Machine-learning estimates for known or invented materials (not simulated directly).

ML-r2SCAN gives V3Al2Sn [I4cm] a spin-orbit-corrected cohesive energy E_coh of 4.22 eV per atom.
ML-r2SCAN gives monoclinic Ti₆As₂O [C2/m, monoclinic] a spin-orbit-corrected cohesive energy E_coh of 5.30 eV per atom.
ML-r2SCAN predicts that tetragonal Ir₂Sc₅Sb [I4/mcm, tetragonal] has a spin-orbit-corrected cohesive energy E_coh of 5.30 eV per atom.
ML-r2SCAN gives tetragonal ScTeO₄F [P4/mmm, tetragonal] a spin-orbit-corrected cohesive energy E_coh of 4.75 eV per atom.
ML-r2SCAN+rVV10 predicts that monoclinic ScTlRb₂Cl₆ [P2₁/c, monoclinic] has a spin-orbit-corrected cohesive energy E_coh of 3.73 eV per atom.
ML-r2SCAN gives orthorhombic Ti₂ScC₃ [Immm, orthorhombic] a spin-orbit-corrected cohesive energy E_coh of 6.80 eV per atom.
ML-r2SCAN gives monoclinic AgCu₃TiY₂Ge₇ [C2/m, monoclinic] a spin-orbit-corrected cohesive energy E_coh of 4.23 eV per atom.
ML-r2SCAN predicts that orthorhombic SnSc₂ [Pnma, orthorhombic] has a spin-orbit-corrected cohesive energy E_coh of 4.31 eV per atom.
ML-r2SCAN gives CoPd5P [P4/mmm] a spin-orbit-corrected cohesive energy E_coh of 4.39 eV per atom.
ML-r2SCAN+rVV10 predicts that cubic Tm₂CaTeS₃ [Ia-3, cubic] has a spin-orbit-corrected cohesive energy E_coh of 5.36 eV per atom.
ML-r2SCAN gives tetragonal NbHfRu₂ [P4/mmm, tetragonal] a spin-orbit-corrected cohesive energy E_coh of 6.79 eV per atom.
ML-r2SCAN+rVV10 gives triclinic Al₂NiTe₄ [P1, triclinic] a spin-orbit-corrected cohesive energy E_coh of 3.40 eV per atom.